Surrogate-model predictions

According to surrogate HSE06, cadmium at a gallium site next to rhenium replacing a gallium atom in InGaZnO4 (P2/m) (an ordered alloy) has a complex binding energy with E_F at the valence band's top of 0.69 eV.